Values estimated by a neural network (not first-principles results).

Q: What does ML-r²SCAN give for Hf4InC2N [P63/mmc]?
A: The energy of formation is -1.18 eV per atom.